# Learned estimates of DFT results for materials that may not exist (not first-principles results)

crystal  symmetry  method  remark  result
MgAl₂Cd₂Ga₄Se₈S₄  I-4, no. 82  ML-DFT (r2SCAN)  -  bulk modulus 40.5 GPa
C₁₂H₁₅NO₄  P-1, no. 2  ML-r2SCAN+rVV10  -  energy of formation -0.30 eV per atom
Na₃S₄Zn₄  I-43m, no. 217  ML-DFT (r2SCAN)  -  plasma frequency 2.66 eV
Ba₇Ag₄Au  Cm, no. 8  ML-DFT (r2SCAN)  -  bulk modulus 17.6 GPa
Co₄₀Ni₉B₁₂Pd₉  Cm, no. 8  ML-r2SCAN, quasi-harmonic to first order  -  mean linear thermal expansion at 300 K by r2SCAN 11.5 10⁻⁶/K
In₂Sn₂Bi  I4/mmm, no. 139  ML-r2SCAN+rVV10  -  predicted band gap 0.00 eV
CaGe₂O₅ (10-1) [P-1]/gallium antimonide (110) [F-43m]  -  ML-r2SCAN+rVV10  this method failed a lab check  work of separation 0.87 J/m²
InTe₃  P1, no. 1  ML-DFT (r2SCAN)  -  bulk modulus 12.7 GPa